Machine-learning estimates for known or invented materials (not simulated directly).

| compound | symmetry | case | method | ionisation energy [eV] |
|---|---|---|---|---|
| La2MgO3F2 | Cccm | (010) surface, from the bulk band edges | ML-HSE | 6.82 |